At the ML-DFT-HSE06 level, ScVO3 (R-3) shows an optical permittivity ε_opt of 4.73.

At the ML-r2SCAN+U and HSE06 level, Li2BaMnTa2O8 (P-3) shows an optical permittivity ε_opt of 3.66.

According to ML-HSE06, on the structure from r2SCAN+U, Cr2Ga3Sb6RhO18 (P-1) has an optical permittivity ε_opt of 4.59.

At the ML-DFT-HSE06 level, Bi4Ta2O11 (P-1) shows an optical permittivity ε_opt of 5.29.

According to ML-DFT-HSE06, AgCdGaF₆ (No. 163) has an optical permittivity ε_opt of 2.25.

At the ML-r2SCANh level, ZnCoON (No. 26) shows an optical permittivity ε_opt of 7.53.

At the ML-DFT-HSE06 level, Hf₂MnFeF₁₂ (No. 2) shows an optical permittivity ε_opt of 2.11.

According to ML-HSE06, on the structure from r2SCAN, ScGaHfO₅ (No. 2) has a HSE06 electronic dielectric constant of 3.80.

According to ML-DFT-r2SCAN, NaCe₃GeS₇ (No. 173) has an optical dielectric constant calculated with r2SCAN of 6.18.

At the ML-DFT-r2SCAN level, YMg₂AsN₄ (No. 152) shows an optical dielectric constant calculated with r2SCAN of 5.16.

According to ML-r2SCAN and r2SCAN+rVV10, Rb₄Ca₃MgBr₁₂ (No. 160) has an optical permittivity ε_opt of 2.80.

At the ML-HSEsol level, ordered CaTe₀.₇₅Se₀.₂₅ (No. 160) shows an optical permittivity ε_opt of 3.72.

At the ML-DFT-HSE06 level, Cu₂NiF₆ (No. 12) shows an optical permittivity ε_opt of 2.50.

According to ML-HSE06, on the structure from r2SCAN+rVV10, Cu2Si3Ag4Se6S3 (I-4) has a HSE06 electronic dielectric constant of 6.63.

According to ML-r2SCAN+U and HSE06, K₃Fe₂O₄ (No. 43) has an optical permittivity ε_opt of 3.32.

According to ML-DFT-r2SCAN, Cs₂Ca₂NBrF₂ (No. 166) has an optical dielectric constant calculated with r2SCAN of 3.43.

According to ML-DFT-HSE06, CaMgZnF₆ (No. 163) has an optical permittivity ε_opt of 2.02.

According to ML-DFT-r2SCAN, NaBeLa₃O₆ (No. 33) has an optical permittivity ε_opt of 4.14.

According to ML-r2SCAN+U and HSE06, NaGdCoWO6 (P21) has an optical permittivity ε_opt of 4.38.

According to ML-DFT-HSE06, Rb6Si10O23 (P6222) has an optical permittivity ε_opt of 2.38.

At the ML-r2SCANh level, CdSiO3 (P63) shows an optical permittivity ε_opt of 3.09.

At the ML-DFT-r2SCAN level, Ba₂Ta₆Sn₄Cl₁₂O₁₉ (No. 15) shows an optical dielectric constant calculated with r2SCAN of 3.70.

At the ML-HSE06, on the structure from r2SCAN level, KNaUSi₇Ge₃O₂₄ (No. 11) shows an optical permittivity ε_opt of 2.53.

At the ML-DFT-HSE06 level, Li₂MoO₃(TeO₃) (No. 161) shows an optical permittivity ε_opt of 3.98.